Values estimated by a neural network.

With ML-r²SCAN, we obtain for K2SrP4O12 (I-4, no. 82) an electronic permittivity of 2.35. Calculations on Ca4Mg2As3N (Pm) with ML-r2SCAN and r2SCAN+rVV10 yield an electronic permittivity of 7.49. Calculations on BaNd2In2O7 (P42/mnm) with ML-r²SCAN yield an electronic permittivity of 4.27. With ML-r²SCAN, we obtain for SrCaOTe (P4/mmm, no. 123) an electronic permittivity by r2SCAN of 4.96. Calculations on ZnInAlSe4 (zinc indium aluminum selenide) (I-4, no. 82) with ML-HSE yield an electronic permittivity of 6.03. Calculations on LiGe2N3 (Cmc21, no. 36) with ML-HSE yield an electronic permittivity of 4.55. Calculations on In2P4O13 (C2221, no. 20) with ML-r²SCAN yield an electronic permittivity of 2.63. With ML-HSE06, on the structure from r2SCAN+rVV10, we obtain for Na4Li6Be5I20 (P-1) an electronic permittivity in HSE06 of 3.42. Calculations on AgGePS (Pca21) with ML-r²SCAN yield an electronic permittivity by r2SCAN of 9.3. With ML-r²SCAN, we obtain for BaScO(AsO4) (C2/c, no. 15) an electronic permittivity of 3.49. Calculations on Li2MnTePPbS7 (R3, no. 146) with ML-r2SCAN and PBEsol+U yield an electronic permittivity of 10.9. With ML-r²SCAN, we obtain for Ba3Sr3Al2P2O6 (P1, no. 1) an electronic permittivity of 4.77. With ML-HSE06, on the structure from r2SCAN+U, we obtain for (NH4)2V3O8 (P4bm) an electronic permittivity of 3.25. Calculations on CaMnAl2O6 (P3112) with ML-r2SCAN+U and HSE06 yield an electronic permittivity of 3.64. With ML-r²SCAN, we obtain for Li2TcO3 (lithium technetium oxide) (C2/c, no. 15) an electronic permittivity by r2SCAN of 5.50. Calculations on LuS2 (lutetium sulfide) (Immm, no. 71) with ML-r²SCAN yield an electronic permittivity by r2SCAN of 6.04. With ML-HSE, we obtain for Sr3Lu(BO3)3 (R-3, no. 148) an electronic permittivity of 2.92. With ML-HSE, we obtain for PuTeS4 (Cmc21, no. 36) an electronic permittivity of 8.7. With ML-r2SCAN and r2SCAN+rVV10, we obtain for SrP2O4 (C2, no. 5) an electronic permittivity of 2.86. Calculations on Bi8Te5Se5S2 (R-3, no. 148) with ML-r²SCAN yield an electronic permittivity of 18.3. With ML-r²SCAN, we obtain for Sr2La3Nb3O14 (P21) an electronic permittivity of 4.52. With ML-r2SCAN and r2SCAN+rVV10, we obtain for RaSe2 (C2/c) an electronic permittivity of 5.92. Calculations on In7BiS34 (indium bismuth sulfide) (Pmma, no. 51) with ML-HSE yield an electronic permittivity of 5.53. Calculations on Fr2KNi3O6 (C2/c) with ML-r²SCAN yield an electronic permittivity by r2SCAN of 4.64.